Surrogate-model predictions for real and hypothetical materials (not first-principles results)

[ML-r²SCAN+rVV10] LiInSeS (P6₃mc): B_0 = 48 GPa
[ML-r²SCAN] La₃Si₂ (P4/mbm), (211)-oriented surface: surface energy σ = 1.0 J/m^2
[an ML model of a dielectric-dependent hybrid with spin–orbit coupling] BaTi₀.₅Ge₀.₅O₃–Ba₀.₅Ca₀.₅HfO₃ heterointerface grown on YLuO₃(001) (remark: this method failed a lab check): barrier height for holes going from the first layer to the second layer = 0.6 eV
[ML-r²SCAN] Na4V2O7 (P212121): modulus of rigidity = 21 GPa
[ML-r²SCAN] ZrSn₇O₁₆ (Immm): isotopically pure average lattice thermal conductivity at room temperature (r2SCAN, BTE) = 29 W/mK
[ML-r²SCAN and r²SCAN+rVV10] PaBr5 (C2/c): low-frequency dielectric constant = 7
[ML-r²SCAN] HfSn2Ag3 (C2/c): predicted electronic band gap = 0.0 eV
[ML-r²SCAN] Ba₂Cu₆ZnSb (Amm2): E_form = -0.2 eV/atom
[ML-r²SCAN] BaGe(BO₃)₂ (C2/c): modulus of rigidity = 42 GPa
[ML-r²SCAN+rVV10 with HSE06 band edges] FePt(100) [P4/mmm] on top of K₂S(110) [Fm3̄m] (remark: this method failed a lab check): electron injection barrier = 0.7 eV
[ML-r²SCAN] melt-quenched amorphous S₅₄Sn₂₁Si₁₉Ge₆ (remark: a learned potential made the glass): dielectric constant κ (static) = 14
[ML-r²SCAN+rVV10 with HSE06 band edges] SrTeSe₂ (Pm), iodine incorporated on the selenium sublattice (I_Se) (remark: further charges may be stable): E(0/+) - E_VBM = 0.9 eV
[ML-r²SCAN with HSE06 band edges] NaYGa4Se8 (Fddd), Na vacancy (remark: further charges may be stable): E(-/0) - E_VBM = 0.3 eV
[ML-HSE06 with spin–orbit coupling] In0.6875Ga0.3125As0.8125P0.1875/In0.25Al0.6875Ga0.0625As on In0.55Ga0.45As(001) (remark: this method failed a lab check): barrier height for holes going from the first layer to the second layer = 0.2 eV
[an ML model of the study of adsorption in HSE06 (starting from r²SCAN's structures)] HgAl₂O₄ (Fd3̄m), (100)-oriented surface: ΔE_H* (HSE06) = -1.5 eV
[ML-r²SCAN+rVV10 with HSE06 band edges] V(100) [Im3̄m] on top of Si₂N₂O(110) [Cmc2₁] (remark: this method failed a lab check): electron injection barrier = 3.2 eV
[an ML model of the study of adsorption in HSE06+D4 (starting from r²SCAN's structures)] Y₃HfAl₈ (R3m), (112̄0)-oriented surface: energy of adsorption of hydrogen from D4-corrected HSE06 = -0.9 eV
[ML-r²SCAN] melt-quenched amorphous La₂O₃-Al₂O₃-SiO₂ (molar ratio 36.4:28.9:34.7) (remark: a learned potential made the glass): predicted bandgap with tail states = 4.3 eV
[ML-r²SCAN] Zr₁₁C₈ (C2/m): E_form = -0.9 eV/atom
[ML-r²SCAN] Nb₅WMn₄ (P4/mmm), (101)-oriented surface: surface energy σ = 3.0 J/m^2
[ML-HSE] K2PdF4 (P21/c), (100) surface, from the bulk band edges: ionisation energy = 5.7 eV
[ML-r²SCAN] Ba₆IrPdAu₂ (R3): intraband plasma frequency = 1.9 eV
[ML-r²SCAN+rVV10] Ga(010) deposited on MoO₂(100) (remark: this method failed a lab check): work of separation = 1.2 J/m^2
[ML-r²SCAN+rVV10] Mn₂NiAg₂Te₉ (P3̄1m), neutral manganese vacancy (V_Mn), Mn-rich: formation energy = 1.9 eV
[ML-r²SCAN] Ta₆VMo₅ (Immm): B_0 = 226 GPa
[ML-HSE06 with spin–orbit coupling] InAsP (31.25% P)–InGaAs (75% In) heterointerface grown on InP(110) (remark: this method failed a lab check): barrier height for holes going from the first layer to the second layer = -0.1 eV
[ML-r²SCAN+rVV10] RbMgHF2 (Fmmm): modulus of rigidity = 33 GPa
[ML-r²SCAN, quasi-harmonic to first order] Sc4CoPd3 (P4/mmm): mean linear thermal expansion coefficient at room temperature from r2SCAN = 12 ppm/°C
[ML-r²SCAN] SrMgAl₄ (Pmma): intraband plasma frequency = 4.2 eV
[ML-r²SCAN+rVV10] La7BiSb2N2 (I4mm), (110) surface: E_vac − E_F = 2.6 eV
[ML-r²SCAN] Mo₃In/a-HfSiO₄ interface (remark: a learned potential made the glass): work of separation with slabs frozen at the interface geometry = 0.6 J/m^2
[ML-r²SCAN+rVV10 with HSE06 band edges] MgHgSe₂ (P4̄m2), molybdenum incorporated on the magnesium sublattice (Mo_Mg), in the growth that favours it most (remark: further charges may be stable): E_form (E_F at midgap) = 1.6 eV